# Predictions of a model fitted to DFT for materials that may not exist

- (101̄4) Na₅SbI₂ surface [No. 166]: ML-r2SCAN ionization potential 3.3 eV
- FePdTeO6 [P-31c], (0001) surface: ML-r2SCAN ionization potential 6.9 eV
- (104̄) Ca₃BiTi₂Si₃O₁₄F surface [No. 2]: ML-r2SCAN ionization potential 6.7 eV
- MgCuAs [Pnma], (100) surface: ML-r2SCAN ionization potential 2.9 eV
- SrZnF4 [P21/c], (100) surface: ML-r2SCAN ionization potential 7.6 eV
- (0001) Ho₂GeI₂ surface [No. 166]: ML-r2SCAN+rVV10 (remark: 4f levels left out) ionization potential 4.7 eV
- Mo2SiS6 [Cmm2], (001) surface: ML-r2SCAN+rVV10 ionization potential 5.7 eV
- (011) PbGeS₂ surface [No. 11]: ML-r2SCAN+rVV10 ionization potential 4.9 eV